Surrogate-model predictions

monoclinic HfO2 (P21/c), W on Hf's site next to W on Hf's site / surrogate HSE06 hybrid DFT (remark: shallow levels aren't counted) / transition level above valence band (+4/+3) 2.34 eV
sinoite (Si₂N₂O), Clᵢ-Va_N associate / ML-estimated HSE06 hybrid DFT / binding energy (positive if they attract) (between neutral defects) 3.96 eV
Ge (Fd-3m), I migration by the vacancy mechanism, diamond-cubic, on Ge's site, paired with a vacancy of Ge, charge -1 / ML-HSE06 hybrid DFT / migration barrier 1.42 eV
rhombohedral LaAlO₃ (R3̄c), Ga_Al-F_O associate / ML-HSE06 hybrid DFT / binding energy (positive if they attract) (F_O(+1) + Ga_Al(0) → F_O–Ga_Al(+1)) 0.13 eV
rock-salt MgO, Ge diffusing interstitially, q=+4 / estimated r2SCAN meta-GGA / migration barrier 2.1 eV
4H-SiC, Ti_Si-Te_C associate / estimated HSE06 hybrid DFT (remark: shallow levels aren't counted) / transition level below conduction band (+1/0) 0.63 eV
C (Fd3̄m), complex of a C vacancy and vanadium at a substitutional site / ML-predicted HSE06 hybrid DFT (remark: shallow levels aren't counted) / transition level above valence band (+1/0) 0.61 eV
beta-Ga₂O₃, S_O-La_Ga associate / ML-predicted HSE06 hybrid DFT / binding energy (positive if they attract) (La_Ga(0) + S_O(+4) → La_Ga–S_O(+4)) 0.44 eV